Approximate values: calculated results with some random noise added.

Entry for a Σ5 twist (100) grain boundary in Cu with S in hole 2 and S in hole 3 and C for its roomy atom and its tight atom taken out: approximate LDA (VASP, on a learned potential's structure, grain ang: 13, mesh ang: 32, relaxed ang: 8) segregation energy per defect = -0.3 eV.
The approximate r2SCAN+rVV10 with HSE06 band edges value of the band offset VBM(CaAgAs) − VBM(CdS) for P-62m CaAgAs(10-10) on P63mc CdS(0001)A is about 2.02 eV.
Approximate r2SCAN+rVV10 with HSE06 band edges puts the band offset VBM(YCuO2) − VBM(SnF3) for YCuO2 (11-22) [P63/mmc] on top of SnF3 (100) [Fm-3m] at about 1.86 eV.
For the interface between Au (001) and CeO2 (111) (fluorite type) (remark: this method failed a lab check: a work of adhesion's change between two substrates), we find the approximate r2SCAN+rVV10 work of separation (WoS) to be 0.91 J/m².
For Zn in place of Ge or Si at the interface of Si0.5Ge0.5 on Si(001) (1.69×10¹⁴ per cm²) (remark: the alloy is an ordered stand-in), the site energy inside Si0.5Ge0.5 with respect to that inside Si at the approximate HSE level of theory is -0.52 eV.
The short answer is that the approximate HSE energy barrier for three-dimensional migration for interstitial bromine (Br_i) diffusion in ZnSe (zinc selenide) (singly negative) is 0.4 eV.
Our approximate r2SCAN+rVV10 with HSE06 band edges estimate of the band offset VBM(AlAs) − VBM(CdSe) for F-43m AlAs(100) on F-43m CdSe(110) is about 0.0 eV.
